Estimates, from a fitted model

For each compound: ML-estimated band gap [electron volts]; ML-estimated relative permittivity; ML-estimated compression modulus [GPa]; ML-estimated enthalpy of formation from the elements [eV per atom]
Er₃Ge₂O₈I: 4.32 10.8 110 -2.9
Ca₂Cu₀.₈Ag₀.₂Si₂Se₇ (P4̄2₁m, No. 113): 2.41 11.6 44 -1.1
MoW₀.₂₅V₀.₇₅S₄: 1.24 14.2 55 -1.0
Cd₀.₉₉Ni₀.₀₁S (F4̄3m, No. 216): 2.44 8.8 61 -0.76
HgRbSbS₃ (P2₁/c, No. 14): 2.18 17.1 20 -0.61
NaBe2InO3F2: 5.28 8.2 80 -2.8
SnLiP: 0.90 16.5 35 -0.44
AsH4NCl6 (C2/c): 3.85 5.3 10 -0.52
Ge₀.₉₂Sn₀.₀₈S (Pnma, No. 62): 1.51 22.0 35 -0.35
Ni₃P₂Se₄O₁₆: 4.11 7.6 66 -1.4
AlNa₃As₂: 1.36 13.2 29 -0.63
Na3AlSb2: 1.13 14.5 24 -0.46
Li5.95Na1.05P3S11: 3.43 8.3 29 -1.0
AgRbBr₂ (P4/nmm, No. 129): 3.44 7.9 20 -1.3
Cd₀.₉Ni₀.₁O: 2.29 17.5 140 -1.3
Ta₃NdSr₃O₁₂ (R3̄m, No. 166): 4.42 28.8 130 -3.4
CoBi₁.₄₉In₀.₅₁Te₄: 0.16 43.6 32 -0.22
ordered K₁.₅Cs₀.₅PO₃F: 7.01 6.7 31 -2.7
In₂AgSbSe₂: 0.65 12.5 46 -0.36
TaLiSe₂: 1.02 14.8 76 -1.2
Al₂EuAs₂: 0.76 14.1 58 -0.9
NiAs₂O₈S: 4.01 7.0 58 -1.4
Zn₀.₉₆Mn₀.₀₄Re₂O₈: 3.83 6.1 30 -1.7
PtF2: 2.64 5.9 110 -1.2
ZnGdPSe: 1.68 17.2 69 -1.3
Mg₃B₅₀Ge₀.₀₆C₇.₉₄: 2.63 11.4 210 -0.17
BaTl₂SiTe₄: 1.22 19.6 21 -0.70
Cu₀.₅SiPb₁.₇₅S₄: 1.68 30.2 41 -0.64
Cs₄SbAu₃Se₈: 1.54 9.7 16 -0.67
Zn2SiSe4: 2.96 9.3 49 -0.76
Bi₀.₈In₀.₂MnVO₅: 1.90 15.8 62 -2.0
Cd₀.₀₂In₀.₉₈Te₀.₀₃As₀.₉₇: 0.53 15.2 58 -0.28